Surrogate-model predictions

Crystal, Method, Remark, Separation work [J/m2]
Co(0001)/TaB(101) interface, ML-estimated r²SCAN+rVV10, "this method has passed no lab check, and failed one on pairs that react", 4